# A fitted model's guesses for materials that may not exist (not simulated directly)

Within ML-r²SCAN with HSE06's shift, amorphous Si58Al30Zr12 oxynitride with 45% N (remark: a learned potential made the glass; this method failed a lab check) is found to have an estimated Tauc gap of 3.9 eV. In2Dy5Te2 (Cmce, orthorhombic) was studied in ML-r²SCAN+rVV10, where its formation energy equals -1.0 eV/atom. Within ML-r²SCAN+rVV10 with HSE06 band edges, the baddeleyite-type ZrO2(001)/W(110) interface is found to have an electron barrier of 1.2 eV. a (111)-oriented C17H16OS surface (P-1, triclinic) was studied in ML-r²SCAN+rVV10, where its ionization energy equals 5.0 eV. amorphous Zr54Ti27Hf10Y9 oxide was studied in ML-r2SCAN (remark: a learned potential made the glass), where its static dielectric constant equals 24. Within ML-GW (G₀W₀@HSE06), BaNb2S11Ta2 (R-3m, rhombohedral) is found to have an estimated band gap of 0.9 eV. Within ML-r2SCAN, amorphous Si47Al38Ti15 oxide (remark: a learned potential made the glass) is found to have an estimated gap with tail states of 3.1 eV. Within ML-r2SCAN, a (210)-oriented Cd2Cu9Ca surface (P4/mbm, tetragonal) is found to have a work function of 3.9 eV. Within ML-HSE06 with spin–orbit coupling, the In0.25Ga0.75As0.4375P0.5625–In0.3125Al0.5Ga0.1875Sb heterointerface on GaAs(001) (remark: this method failed a lab check) is found to have a hole barrier from the first layer into the second of -1.2 eV. Within ML-HSE06, Cl on Se's site in Ba2SeS (R-3m) (remark: further charges may be stable) is found to have a transition level above valence band (+1/0) of 2.9 eV. amorphous Sn50Ge29Mo16In5 oxide was studied in ML-r2SCAN (remark: a learned potential made the glass), where its static dielectric constant equals 12. Phosphorus replacing silicon in zircon-type ZrSiO4 was studied in an ML model of the study of a defect (r²SCAN, against HSE06's band edges, with one trapped carrier's self-interaction removed) (remark: further charges may be stable), where its defect's formation energy in mid-gap, under the growth that favours it equals -0.8 eV. Within ML-r²SCAN+U, UNaO2F2 (P21/c, monoclinic) is found to have a mean electron effective mass of 11 m_e. V4O (Pmmm, orthorhombic) was studied in ML-r2SCAN, where its formation energy equals -0.9 eV/atom. crystalline PdRu on amorphous HfO2 with 4.5 O/nm² between them was studied in ML-r2SCAN (remark: a learned potential made the glass; this method failed a lab check), where its effective work function equals 5.5 eV. GaAs0.875P0.125/Al0.1875Ga0.8125As on AlAs0.5625P0.4375(001) was studied in ML-HSE06 with spin–orbit coupling (remark: this method failed a lab check), where its hole barrier from the first layer into the second equals 0.0 eV.